Properties predicted by machine learning (not simulated directly).

Yb2Sc2Cu6P2S5 (C222, orthorhombic) by ML-r2SCAN -> B_0 93 GPa
Dy3GaO6 (Cmc2_1, orthorhombic) by ML-r2SCAN -> ε_∞ (r2SCAN) 3.9
K4MgP14 (C2/c), (100) surface by ML-r2SCAN -> γ_surf 0.2 J m⁻²
SrIr2Si2(001) surface (I4/mmm, tetragonal) by ML-r2SCAN -> E_vac − E_F 1.7 eV